# A fitted model's guesses for known or invented materials (not simulated directly)

We ran ML-r2SCAN+rVV10 with HSE06 band edges on cubic BeSe(110) covered by monoclinic ZrS3(001) and found that its valence offset (film less substrate) is -0.43 eV.
When wurtz-stannite Cu2HgSiSe4(010) covered by rock-salt MgO(100) is calculated with ML-r2SCAN+rVV10 with HSE06 band edges, the valence offset (film less substrate) is -0.92 eV.
We ran ML-r2SCAN+rVV10 with HSE06 band edges on orthorhombic CaCl2(100) covered by SiO2(110) (I-42d) and found that its valence offset (film less substrate) is -1.56 eV.
We ran ML-r2SCAN+rVV10 with HSE06 band edges on ε-GaSe(0001) covered by cubic AlAs(110) and found that its valence offset (film less substrate) is -0.22 eV.
We ran ML-r2SCAN+rVV10 with HSE06 band edges on orthorhombic SrHfO3(010) covered by rhombohedral RbTbS2(0001) (remark: 4f levels left out) and found that its valence offset (film less substrate) is 3.70 eV.
We ran ML-r2SCAN+rVV10 with HSE06 band edges on orthorhombic InPO4(112) covered by zinc-blende AlSb(110) and found that its valence offset (film less substrate) is 3.32 eV.
We ran ML-r2SCAN+rVV10 with HSE06 band edges on Cmc21 BaZnF4(010) on Pcca BiGaO3(001) and found that its valence offset (film less substrate) is -2.47 eV.
We ran ML-r2SCAN+rVV10 with HSE06 band edges on fluorite CaF2(111) covered by rhombohedral RbSmS2(10-14), fit 2 (remark: 4f levels left out) and found that its valence offset (film less substrate) is 4.50 eV.